Output of a DFT surrogate for possibly hypothetical materials (not first-principles results):

compound, symmetry, case, method, remark, result
Sc4AuZn3, P4/mmm, (112) surface, ML-r2SCAN+rVV10, -, E_vac − E_F 3.86 eV
RhYGe₃, "I4mm, tetragonal", -, ML-DFT-r2SCAN, -, bulk resistivity at room temperature 31.9 μΩ·cm
Y2RhPt, Pmc21, -, ML-DFT-r2SCAN, -, predicted band gap 0.00 eV
BiRu₂O₇, "Immm, orthorhombic", -, ML-r2SCAN+rVV10, -, predicted band gap 0.00 eV
amorphous Co68Al32 oxynitride with 50% N, -, -, ML-r2SCAN with HSE06's shift, a learned potential made the glass; this method failed a lab check, predicted Tauc gap energy E_T 3.07 eV
Sb(0001)/Sr-terminated SrHfO₃(010) (orthorhombic perovskite type) stack, -, -, ML-r2SCAN+rVV10 with HSE06 band edges, -, Φ_Bn 3.81 eV
monoclinic Ta₂Se₃(101̄) grown on tetragonal InGaAs₂(100) [zincblende (110)], -, -, ML-r2SCAN+rVV10, this method failed a lab check, W_sep 0.33 J m-2
crystalline CdAl on amorphous HfO2 with 7 O/nm² between them, -, -, ML-DFT-r2SCAN, a learned potential made the glass, unrelaxed W_ad 3.94 J m-2